SiP$_2$S$_6$ (R3) was studied in ML-r2SCAN+rVV10, where its electron effective mass equals 0.47 m0.